Formula & Space group & Case & Functional & E_surf [J m-2] \\
\hline
monoclinic In3AsTe3 & Cm & (11-1) surface plane & ML-r2SCAN+rVV10 & 0.49 \\